- Cu4Mn3Zr3O16 (Pna21): ML-r²SCAN+rVV10 E_form -2.21 eV atom⁻¹
- Ba3Po2S (P-3m1), at 300 K: ML-r²SCAN+rVV10 κ_lat without phonon-isotope scattering 2.48 W m-1 K-1
- Mg4Zr2AlCu (I4/m): ML-r²SCAN incompressibility 69 GPa
- Ir4Co6Al5Mn5 (C2): ML-r²SCAN ħω_p 2.63 eV
- HgTl2GdRbSe7 (Cmcm): ML-HSE high-frequency dielectric constant 7.80
- Ti7GeTa8Sb8O48 (P1), (011) surface: ML-r²SCAN surface energy γ 0.91 J m-2
- Zn3Mg3Te2O12 (Ia-3d), T/K = 300: ML-r²SCAN κ_lat without phonon-isotope scattering 2.24 W m-1 K-1
- monolayer Bi2Se3/TiC(100): ML-r²SCAN+rVV10 rigid work of separation 0.43 J m-2
- chalcopyrite MgGeP2, interstitial phosphorus (P(i)): ML-r²SCAN with HSE06 band edges (remark: further charges may be stable) E(+/0) - E_VBM 0.84 eV
- V (Im-3m), dilute Ba solute: ML-r²SCAN solution energy relative to the elemental solute 5.44 eV
- CrCuLa (P63/mmc): ML-r²SCAN electron-phonon resistivity at 300 K 81 μΩ cm
- RuAl(110) on Pd2Si(10−11) (Fe2P structure): ML-r²SCAN+rVV10 (remark: this method failed a lab check) work of interfacial separation per unit area 3.18 J m-2
- Zn2Zr3Ag2 (I4/mmm), (001) surface: ML-RPBE E_ads(H) from RPBE 0.18 eV
- GaLiGe (P63mc), (21-30) surface: ML-r²SCAN surface energy γ 0.83 J m-2
- TiBaPr2O6 (P21/c): ML-r²SCAN+U modulus of elasticity in shear 55 GPa
- Zn0.25Cd0.75Se/InAs on InP(001): ML-HSE06 + spin-orbit coupling (remark: this method failed a lab check) conduction band offset Ec(second layer) − Ec(first layer) -0.29 eV